ML estimates for real and hypothetical materials.

| Formula | Space group | Method | Predicted band gap [eV] |
|---|---|---|---|
| cubic Th₄CdTe₃ | Im-3m, no. 229 | ML-r2SCAN+rVV10 | 0.00 |